Rough figures, taken from calculations and perturbed at random

The Sn_Si-N_i complex in diamond cubic Si [Fd-3m] was studied in approximate HSE06, where its binding energy (positive if they attract) (between neutral defects) equals 0.48 eV. Within approximate HSE06, the O monovacancy and the B-on-Si substitution on neighbouring sites in HfSiO4 [I41/amd] (remark: B_Si–v_O(-4) has rearranged away from the named sites; some electrons of B_Si–v_O(-4) may be the host's own; B_Si–v_O(-4) may not be converged; some electrons of v_O(-3) may be the host's own) is found to have a fixed-charge binding energy for B_Si(-1) + v_O(-3) → B_Si–v_O(-4) of -1.09 eV. The 1NN complex of Ti substituting for Hf with a single Ba atom replacing Hf in monoclinic HfO2 was studied in approximate HSE06 (remark: the host may rearrange around Ba_Hf–Ti_Hf(0); the host may rearrange around Ba_Hf(0)), where its binding energy associated with Ba_Hf(0) + Ti_Hf(0) → Ba_Hf–Ti_Hf(0) equals 1.07 eV. A Sc atom occupying a Zr site next to Ta on the Zr site in baddeleyite (ZrO2) was studied in approximate HSE06, where its binding energy for all-neutral constituents equals 3.93 eV. Within approximate HSE06, a complex of B on the Si site and a Sc atom occupying a Si site in 4H-SiC is found to have a fixed-charge binding energy for B_Si(0) + Sc_Si(0) → B_Si–Sc_Si(0) of 0.83 eV. A nearest-neighbor pair of N replacing a B atom and C substituting for B in hexagonal BN was studied in approximate HSE06 (remark: the host may rearrange around N_B(-1)), where its reaction energy gain for C_B(0) + N_B(-1) → C_B–N_B(-1) equals 1.01 eV. Silicon in place of one hafnium atom next to substitutional strontium on the hafnium sublattice in HfZrO4 [Pc] (an ordered alloy) was studied in approximate HSE06 (remark: the host may rearrange around Si_Hf–Sr_Hf(0)), where its E_B (neutral) equals 1.57 eV. Within approximate HSE06, fluorine replacing an oxygen atom paired with a silicon vacancy in orthorhombic Si2N2O (remark: F_O–v_Si(-3) may not be converged; the host may rearrange around v_Si(-2); v_Si can rearrange into a lower defect) is found to have a binding energy for F_O(-1) + v_Si(-2) → F_O–v_Si(-3) of 4.9 eV. Within approximate HSE06, a complex of Al at a Ga site and the O vacancy in β-Ga2O3 is found to have a binding energy in the neutral charge state of 0.09 eV. Within approximate HSE06, the Al-on-Zn substitution and one Mg atom in place of a host Zn atom side by side in crystalline InGaZnO4, with Ga and Zn ordered in rows is found to have a binding energy (positive if they attract) (Al_Zn(+1) + Mg_Zn(0) → Al_Zn–Mg_Zn(+1)) of -0.58 eV. Within approximate HSE06, Mg at a site normally held by Al as a nearest neighbour of N occupying one O site in θ-Al2O3 [C2/m] is found to have a binding energy for all-neutral constituents of 1.01 eV. Within approximate HSE06, the Hf_Al-H_i pair in wurtzite AlN [P63mc] is found to have a binding energy (positive if they attract) (Hf_Al(0) + H_i(-1) → Hf_Al–H_i(-1)) of 0.85 eV. N on O's site next to N on O's site in rutile GeO2 was studied in approximate HSE06 (remark: the host may rearrange around N_O–N_O(+4); N_O(+5) can rearrange into a lower defect; N_O(+5) may not be converged; the host may rearrange around N_O(+5)), where its Fermi-level-dependent binding energy at the valence band's top equals 1.12 eV. Within approximate HSE06, Sb on Sn's site next to a vacancy of Sn in rutile SnO2 (remark: the host may rearrange around Sb_Sn–v_Sn(0); Sb_Sn–v_Sn can rearrange into a lower defect; v_Sn(0) can rearrange into a lower defect; the host may rearrange around v_Sn(0); v_Sn can rearrange into a lower defect) is found to have a binding energy of the neutral pair of 1.42 eV. Within approximate HSE06, the Cd monovacancy directly beside substitutional As on the Te site in cubic CdTe (remark: the host may rearrange around As_Te–v_Cd(-1); As_Te–v_Cd can rearrange into a lower defect) is found to have a stabilization energy of the pair in As_Te(-1) + v_Cd(0) → As_Te–v_Cd(-1) of 0.4 eV. H at an interstitial site as a nearest neighbour of the V_Se defect in 2H-WSe2 was studied in approximate HSE06, where its binding energy associated with v_Se(-1) + H_i(+1) → v_Se–H_i(0) equals 1.14 eV.